{"compound": "amorphous Ge41Sb22S37", "method": "ML-r2SCAN with HSE06's shift", "remark": "a learned potential made the glass; this method failed a lab check", "predicted optical band gap E_g from the Tauc plot [eV]": 0.53}
{"compound": "amorphous (ZrO2)0.739(La2O3)0.087(SiO2)0.174", "method": "ML-r2SCAN with HSE06's shift", "remark": "a learned potential made the glass; this method failed a lab check", "predicted optical band gap E_g from the Tauc plot [eV]": 5.29}
{"compound": "a-Zr₁₈.₅Ti₁₃.₁Bi₂O₆₆.₃", "method": "ML-r2SCAN with HSE06's shift", "remark": "a learned potential made the glass; this method failed a lab check", "predicted optical band gap E_g from the Tauc plot [eV]": 4.17}
{"compound": "amorphous Si30Sb10Se60 (at.%)", "method": "ML-r2SCAN with HSE06's shift", "remark": "a learned potential made the glass; this method failed a lab check", "predicted optical band gap E_g from the Tauc plot [eV]": 2.00}
{"compound": "amorphous Sn12As53Sb7Te28", "method": "ML-r2SCAN with HSE06's shift", "remark": "a learned potential made the glass; this method failed a lab check", "predicted optical band gap E_g from the Tauc plot [eV]": 0.36}
{"compound": "amorphous Sb64Al4Se32", "method": "ML-r2SCAN with HSE06's shift", "remark": "a learned potential made the glass; this method failed a lab check", "predicted optical band gap E_g from the Tauc plot [eV]": 0.42}
{"compound": "amorphous Si83Hf17 oxide", "method": "ML-r2SCAN with HSE06's shift", "remark": "a learned potential made the glass; this method failed a lab check", "predicted optical band gap E_g from the Tauc plot [eV]": 6.50}
{"compound": "amorphous Ge56Si29Y15 oxynitride with 30% N", "method": "ML-r2SCAN with HSE06's shift", "remark": "a learned potential made the glass; this method failed a lab check", "predicted optical band gap E_g from the Tauc plot [eV]": 4.09}
{"compound": "amorphous Al88C12 oxide", "method": "ML-r2SCAN with HSE06's shift", "remark": "a learned potential made the glass; this method failed a lab check", "predicted optical band gap E_g from the Tauc plot [eV]": 5.67}
{"compound": "amorphous (HfO2)0.72(SrO)0.19(SiO2)0.09", "method": "ML-r2SCAN with HSE06's shift", "remark": "a learned potential made the glass; this method failed a lab check", "predicted optical band gap E_g from the Tauc plot [eV]": 5.62}
{"compound": "amorphous (La2O3)0.352(TiO2)0.521(Al2O3)0.056(HfO2)0.07", "method": "ML-r2SCAN with HSE06's shift", "remark": "a learned potential made the glass; this method failed a lab check", "predicted optical band gap E_g from the Tauc plot [eV]": 4.64}
{"compound": "amorphous B50Si50 oxynitride with 35% N", "method": "ML-r2SCAN with HSE06's shift", "remark": "a learned potential made the glass; this method failed a lab check", "predicted optical band gap E_g from the Tauc plot [eV]": 5.30}